Surrogate-model predictions

Task: estimate the ML-predicted HSE06 hybrid DFT result for C_As–Li_B in c-boron arsenide.
Answer: binding energy of the complex (C_As^{-} + Li_B^{0} ⇌ (C_As-Li_B)^{-}, positive means attraction) 0.89 eV

Task: estimate the ML-estimated HSE06 hybrid DFT result for B_Ge–Zn_Ge in α-quartz germanium dioxide (space group P3121).
Answer: binding energy of the complex (neutral defects, positive means attraction) 1.26 eV

Task: estimate the ML-predicted HSE06 hybrid DFT result for Ge_Si–Pd_Si in diamond cubic silicon (space group Fd-3m).
Answer: binding energy of the complex (Fermi level at the conduction band minimum, positive means attraction) 0.01 eV

Q: What does estimated HSE06 hybrid DFT give for Co_i–F_i in monoclinic zirconia (remark: shallow levels aren't counted)?
A: The (0/+) defect level above the top of the valence band is 2.88 eV.

Q: What does estimated r2SCAN meta-GGA give for Zr migration by the vacancy mechanism in GaN (space group P63mc) (wurtzite, on Ga's site, paired with a vacancy of Ga, charge -2)?
A: The migration barrier is 2.37 eV.

Q: What does surrogate HSE06 hybrid DFT give for Lu_Hf–N_i in baddeleyite-type hafnium oxide?
A: The binding energy of the complex (Lu_Hf^{-} + N_i^{+} ⇌ (Lu_Hf-N_i)^{0}, positive means attraction) is 0.55 eV.

Task: estimate the ML-HSE06 hybrid DFT result for Au interstitial migration in 3C-silicon carbide (space group F-43m) (q = -1).
Answer: migration barrier 1.81 eV

Q: What does ML-HSE06 hybrid DFT give for In_Zn–La_Zn in wurtzite zinc oxide (space group P63mc)?
A: The binding energy of the complex (In_Zn^{+} + La_Zn^{+} ⇌ (In_Zn-La_Zn)^{2+}, positive means attraction) is -0.43 eV.